Machine-learning estimates for real and hypothetical materials.

interface of LaScO3 with Sr0.5Ca0.5Sn0.25Ti0.75O3, strained to AgTa0.75Nb0.25O3 (001) by an ML model of a dielectric-dependent hybrid with spin–orbit coupling (remark: this method failed a lab check) => hole barrier from the first layer into the second 0.16 eV
La(HSeO3)(SeO3) in P-1, point defect Y_La by ML-DD-RSH-CAM (remark: further charges may be stable) => transition level above valence band (0/-1) 5.30 eV